Estimates, from a fitted model

Columns: ML-estimated lattice part of the thermal conductivity [W/(m K)]; ML-estimated room-temperature thermal conductivity [W m⁻¹ K⁻¹]; ML-estimated bulk modulus [GPa]; ML-estimated hardness [GPa]; ML-estimated Debye temperature Θ_D [K]
Tl$_{0.0085}$Nd$_{0.8415}$Fe$_{4}$Sb$_{12}$: 1.22 1.6 90 4.4 302
MgCdGe$_{2}$Sb$_{2}$Se$_{7}$: 0.75 0.53 34.1 1.6 204
Cr$_{3}$Ga$_{0.97}$Pd$_{0.03}$: 15.1 11 141 7.9 475
In$_{2}$P$_{6}$S$_{5}$: 3.17 2.5 24.5 2.6 237
RhPSe: 24.1 16 166 13 432
TmCuTe$_{2}$: 1.18 1.4 47.0 1.9 192
Ba$_{5}$Ga$_{2}$Sb$_{6}$: 0.78 0.9 33.7 2.3 191
Ce$_{0.4}$Nb$_{0.6}$Fe$_{1.33}$Sb (F$\bar{4}$3m): 5.2 4.3 120 6.0 311